These calculated values have been blurred a little, so none is exact.

For a nearest-neighbor Be_Al–O_As pair in AlAs, the Eb for neutral pair from neutral constituents (positive if bound) expected from approximate HSE06 is 2.3 eV.
This section concerns MoNi3 on AlN(10-10) (remark: this method failed its lab check), whose Ec − EF at the interface in approximate r2SCAN with HSE06 band edges is 2.8 eV.
System: a nearest-neighbor Fᵢ–Fᵢ pair in Ge; functional: approximate HSE06; Eb for neutral pair from neutral constituents (positive if bound): about 1.04 eV.
The approximate r2SCAN with hybrid band edges data give the VBM of Si relative to Hf₀.₆P₀.₄O₂.₂ for amorphous Hf0.6P0.4O2.2 on Si (remark: a learned potential made the glass; this method failed its lab check) as about 4.34 eV.
The table lists the approximate PBE0 Eb for (Nᵢ-Nᵢ)•• formed from Nᵢ• + Nᵢ• (positive if bound) for interstitial N next to interstitial N in wurtzite AlN (P63mc) as 2.39 eV.
[approximate HSE06 + SOC] The VBM of Si₀.₈₄₃₇₅Ge₀.₁₅₆₂₅ relative to Si₀.₆₂₅Ge₀.₃₇₅ for the SiGe (Ge content 15.625%)/SiGe (Ge content 37.5%) interface grown on Si(001) is -0.2 eV.
If you need the CBM of Sr₀.₅Ca₀.₅HfO₃ relative to PbHfO₃ for the PbHfO₃/Sr₀.₅Ca₀.₅HfO₃ interface grown on PbHfO₃(001) (remark: this method failed a lab check: barrier for electrons), approximate dielectric-dependent hybrid + SOC gives about 1.52 eV.
Using approximate r2SCAN, we find that the grain-boundary segregation free energy ΔG_seg for Cr dissolved in Au at 800 K is about -0.3 eV.
